In NbLaSr2Cs2S7, ML-estimated linear thermal expansion coefficient is 16.0 10⁻⁶/K.